formula; space group; functional; E_f [eV per atom]
Y3Cu4Zn2; P4/nmm; ML-r2SCAN; -0.24
ScPb5Rh6; Cmmm; ML-r2SCAN; -0.25
Y2Ir3Ge; R-3m; ML-r2SCAN; -0.88
Ag3ScO3; R-3c; ML-r2SCANh; -1.46